Estimated by a model fitted to DFT

| formula | space group | system | method | result |
|---|---|---|---|---|
| monoclinic ZrO2 | P21/c | B on Zr's site next to interstitial H | ML-predicted HSE | pairing energy for Fermi level at the host's own trapped hole's level (isolated defects minus complex) 0.59 eV |
| sapphire (aluminum(III) oxide) | - | complex formed by an interstitial Be atom and an interstitial Be atom | ML-estimated HSE | pairing energy for Be_i^+2 + Be_i^+2 -> (Be_i–Be_i)^+4 (isolated defects minus complex) -1.14 eV |